Learned estimates of DFT results for real and hypothetical materials (not simulated directly):

Crystal	Symmetry	System	Theory	Remark	Result
Pd(111) on O-ended PtCoO2(0001) (delafossite structure)	-	-	ML-r2SCAN+rVV10	this method failed a lab check	ideal work of separation 2.77 J/m²
Pb (001) coating on LaScO₃ (001) (orthorhombic perovskite type)	-	-	ML-r2SCAN+rVV10 with HSE06 band edges	-	Schottky barrier height for electrons 2.51 eV
Cd2Ti3O8	C2/m	Li on Cd's site	ML-r2SCAN with HSE06 band edges	further charges may be stable	(−/0) level relative to the valence band maximum 0.68 eV
Gd2Sc4C3Cl3	P63/mmc	-	ML-r2SCAN, quasi-harmonic to first order	-	r²SCAN orientation-averaged coefficient of linear thermal expansion at 300 K 11.0 ×10⁻⁶ K⁻¹
Mg₃P₂(0001) surface	P3̄m1, #164	-	ML-DFT-r2SCAN	-	E_vac − E_VBM 3.91 eV
CoCu₃Si₄(101̄2) surface	P3₁, #144	-	ML-DFT-r2SCAN	-	surface energy γ 1.19 J/m²
Pt₃Sn (111) coating on Cu₂O (111) (cuprite type)	-	-	ML-r2SCAN+rVV10 with HSE06 band edges	-	Schottky barrier height for electrons 1.16 eV
Fm3̄m LiF (100)/P4/nmm PrOBr (001) heterostructure	-	-	ML-r2SCAN+rVV10 with HSE06 band edges	4f levels left out	valence band offset (LiF relative to PrOBr) -1.73 eV